Machine-learning estimates, not calculations

formula & space group & case & theory & remark & result \\
\hline
GeO2 & P42/mnm & W interstitial in the +1 charge state, rutile & ML-HSE06 & - & migration barrier 1.91 eV \\
HfO2 & - & interstitial Pd in the +2 charge state, polar orthorhombic & ML-predicted HSE06 & - & migration barrier 2.33 eV \\
bulk 2H-WSe2 & - & nearest-neighbor pair of a Si_W substitution and a N atom occupying a Se site & surrogate HSE06 & - & binding energy, neutral complex from neutral partners 0.02 eV \\
bixbyite Y2O3 & - & Be_Y-N_O pair & ML-estimated HSE06 & shallow levels aren't counted & +5/+4 level relative to the VBM 0.55 eV \\
wurtzite BeO & - & B substituting for Be paired with a Ni atom occupying a Be site & ML-HSE06 & shallow levels aren't counted & +1/0 thermodynamic level (from VBM) 5.19 eV \\
4H-SiC & - & complex of Au substituting for Si and a Cu interstitial & surrogate HSE06 & - & binding energy (positive if they attract) (Au_Si(-2) + Cu_i(0) → Au_Si–Cu_i(-2)) 2.15 eV \\
cubic BN & - & Cu_B + V_B complex in charge state -5 & surrogate r2SCAN & - & migration enthalpy 2.84 eV \\
corundum (Al2O3) & - & nearest-neighbour configuration of the O interstitial and Sr on the Al sublattice & estimated HSE06 & - & binding energy of the +1 complex 1.33 eV \\
wurtzite AlN & - & Sn on the Al sublattice next to an extra C atom between lattice sites & ML-estimated HSE06 & - & binding energy (positive if they attract) (Sn_Al(+1) + C_i(0) → Sn_Al–C_i(+1)) 0.29 eV \\
C & - & vacancy-mediated Ru_C (V_C partner) [+2], diamond-cubic & surrogate HSE06 & - & rate-limiting migration barrier 9.49 eV \\
SnO2 & - & diffusing Cd interstitials carrying total charge +2, rutile & estimated r2SCAN & - & rate-limiting migration barrier 0.19 eV \\
β-Ga2O3 & - & interstitial F next to interstitial Ga & estimated HSE06 & - & fixed-charge binding energy (q = +2) 1.74 eV \\
zinc-blende GaP & - & Sb in place of one Ga atom next to a Be_i interstitial & ML-HSE06 & - & binding energy (Fermi level at the conduction band's bottom) 0.63 eV \\
ZnTe & F-43m & migration of interstitial Hf, zinc-blende, charge +2 & surrogate HSE06 & - & rate-limiting migration barrier 1.43 eV \\
YOF & R-3m & C on interstitial sites, q = 0, rhombohedral & ML-predicted HSE06 & - & migration enthalpy 1.39 eV \\
Cu2O & Pn-3m & interstitial W carrying total charge 0, cuprite & ML-HSE06 & - & energy barrier for diffusion (excluding formation) 1.31 eV \\
rutile TiO2 & - & Ta-on-Ti substitution with the Li interstitial as its nearest neighbour & ML-HSE06 & - & stabilization energy of the pair in Ta_Ti(+1) + Li_i(+1) → Ta_Ti–Li_i(+2) -0.06 eV \\
diamond cubic Si & - & interstitial C next to interstitial Fe & surrogate HSE06 & shallow levels aren't counted & transition level above valence band (+1/0) 0.33 eV \\
Ge-I & - & Li_i-N_i complex & ML-estimated HSE06 & shallow levels aren't counted & transition level above valence band (+1/0) 0.08 eV \\
zinc-blende ZnS & F-43m & Ga on Zn's site next to Te on S's site & estimated HSE06 & shallow levels aren't counted & transition level for +1/-1 relative to the VBM 3 eV \\
wurtzite GaN & P63mc & F on N's site next to I on N's site & ML-estimated HSE06 & - & complex binding energy for total charge +2 1 eV \\
2H-MoS2 & - & As_Mo-Ta_Mo complex & ML-predicted HSE06 & - & defect-pair binding energy for As_Mo(-1) + Ta_Mo(-1) → As_Mo–Ta_Mo(-2) -0.4 eV \\
Sc2O3 & Ia-3 & mobile interstitial F in charge state -1, bixbyite & ML-r2SCAN & - & rate-limiting migration barrier 1.62 eV \\
monoclinic ZrO2 & - & 1NN complex of Fe at a site normally held by Zr with Se substituting for O & ML-estimated HSE06 & - & binding energy for Fe_Zr(0) + Se_O(+2) → Fe_Zr–Se_O(+2) 1.44 eV \\